Output of a DFT surrogate for known or invented materials

Calculations on amorphous Ge32Se35S33 with ML-r2SCAN (remark: a learned potential made the glass) yield an εs of 6.92.
Calculations on non-crystalline Se₀.₇₃Ge₀.₁₆Sn₀.₀₆Te₀.₀₅ with ML-r2SCAN (remark: a learned potential made the glass) yield an εs of 9.8.
Calculations on amorphous Si76Ni18Hf6 oxide with ML-r2SCAN (remark: a learned potential made the glass) yield an εs of 4.96.
With ML-r2SCAN, we obtain for non-crystalline boron oxynitride (BO₀.₉₃N₀.₃₈) (remark: a learned potential made the glass) an εs of 4.10.